# Approximate values from a learned model for materials that may not exist (not simulated directly)

Ca$_{4}$ZrTi$_{3}$O$_{12}$ [No. 194] was studied in ML-DFT-r2SCAN, where its gap slope with pressure equals 6 meV/GPa.
Within ML-DFT-r2SCAN, Ga3Bi3AsS12O2 [Pc] is found to have a zero point energy of 41.4 meV/atom.